Surrogate-model predictions

ML-estimated r2SCAN+rVV10 gives P-3m1 HfTe2(0001) on P4/nmm PbClF(001) (remark: this method failed a lab check: work of separation) a work of separation per unit area of 0.2 J m⁻².
ML-estimated r2SCAN+rVV10 predicts that orthorhombic ZrGe2 (010)/cubic Rb2O (100) (remark: this method failed a lab check: work of separation) has a work of separation per unit area of 0.63 J m⁻².